## Hf2K2Fr4O7 (P21/c), (100) surface
ML-r²SCAN results
ionization energy: 3.31 eV

## Zn3Te2Se (Cc), (010) surface
ML-r²SCAN results
ionization energy: 5.58 eV

## MoScN2 (P-1), (1-10) surface
ML-r²SCAN results
ionization energy: 2.80 eV

## CaAgC2O6 (C2/c), (001) surface
ML-r²SCAN results
ionization energy: 6.74 eV

## BiInK2Sb4 (P21), (001) surface
ML-r²SCAN+rVV10 results
ionization energy: 3.29 eV

## InRb3As2 (Ibam), (021) surface
ML-r²SCAN results
ionization energy: 2.41 eV

## NbRuLi2O6 (Pc), (100) surface
ML-r²SCAN results
ionization energy: 6.03 eV

## Ba2ZnO3 (Cmc21), (310) surface
ML-r²SCAN results
ionization energy: 3.11 eV

## Rb2TiO3 (Cmcm), (110) surface
ML-r²SCAN results
ionization energy: 3.50 eV

## Zn6N2Te3 (R-3c), (11-20) surface
ML-r²SCAN results
ionization energy: 5.08 eV

## Mo3Li2S4 (P1), (11-1) surface
ML-r²SCAN+rVV10 results
ionization energy: 4.50 eV

## diphosphorus trisulfide (P2S3) (C2), (210) surface
ML-r²SCAN results
ionization energy: 6.04 eV